Surrogate-model predictions

[estimated HSE06 hybrid DFT] 4H-SiC, defect pair of Sc on the Si site and a Na interstitial defect: binding energy (positive if they attract) (Sc_Si(-1) + Na_i(+1) → Sc_Si–Na_i(0)) = 0.8 eV
[ML-HSE06 hybrid DFT] HfO2 (space group Pca21), defect pair of Lu on the Hf site and a Mn interstitial defect (remark: shallow levels aren't counted): transition level above valence band (+4/+3) = 1.06 eV